A fitted model's guesses for materials that may not exist (not simulated directly):

## FeGa₂N₃O₁₂ in No. 218
ML-HSE06 hybrid DFT results
high-frequency dielectric constant: 2.46

## Be₃MgSi₄P₈ in No. 9
ML-HSEsol results
high-frequency dielectric constant: 8.3

## Al₄Ge₃As₂Se₃S₂ in No. 2
ML-HSE06 hybrid DFT results
high-frequency dielectric constant: 7.33

## double perovskite MoCaBa₂O₆
ML-r2SCAN+U results
high-frequency dielectric constant: 4.42

## Zn₃NbBa₆K₇P₁₀ in No. 8
ML-r2SCAN and r2SCAN+rVV10 results
high-frequency dielectric constant: 6.69

## TaHoBa₂O₆ in No. 225
ML-r2SCAN meta-GGA results
ion-clamped dielectric constant (r²SCAN): 4.27

## Na3H5Se4O16 in P-1
ML-r2SCAN meta-GGA results
high-frequency dielectric constant: 2.49

## Si₂OTeF₄ in No. 63
ML-r2SCAN meta-GGA results
high-frequency dielectric constant: 2.53

## KAlS2 in C2/c
ML-r2SCAN meta-GGA results
ion-clamped dielectric constant (r²SCAN): 3.48

## NH₄F in No. 215
ML-HSE06 hybrid DFT results
high-frequency dielectric constant: 2.10

## Hg₂Cu₃Mn₃La₃Se₁₀ in No. 1
ML-r2SCANh results
high-frequency dielectric constant: 8.1

## sulfoapatite Ba₁₀P₆O₂₄S
ML-r2SCAN meta-GGA results
high-frequency dielectric constant: 3.02

## AlTlCaS₄ in No. 19
ML-HSE06 hybrid DFT results
high-frequency dielectric constant: 5.68

## Hg₂As₃P in No. 4
ML-r2SCAN meta-GGA results
high-frequency dielectric constant: 15.2

## Na2O in Pnma
ML-r2SCAN meta-GGA results
ion-clamped dielectric constant (r²SCAN): 2.93

## PdZr₄Hf₂BaO₁₅ in No. 186
ML-HSE06 hybrid DFT results
high-frequency dielectric constant: 4.48

## WNiSiO₆ in No. 4
ML-HSE06 hybrid DFT results
high-frequency dielectric constant: 4.37

## V₂Co₃O₈ in No. 6
ML-PBEsol+U results
high-frequency dielectric constant: 5.69

## Li₃SiSn₇RuO₂₀ in No. 14
ML-HSE06 hybrid DFT results
high-frequency dielectric constant: 4.22

## Cd₂Lu₂SrBaP₂Se₄ in No. 2
ML-r2SCAN meta-GGA results
ion-clamped dielectric constant (r²SCAN): 7.17

## Pb₃Si₂B₆O₁₆ in No. 2
ML-r2SCAN meta-GGA results
high-frequency dielectric constant: 3.43

## MgLi₂SiS₄ in No. 31
ML-r2SCANh results
high-frequency dielectric constant: 3.83

## Nb₂LaNaO₇ in No. 119
ML-HSE06 hybrid DFT results
high-frequency dielectric constant: 4.11

## AlAsSe₃ in No. 4
ML-r2SCAN and r2SCAN+rVV10 results
high-frequency dielectric constant: 6.61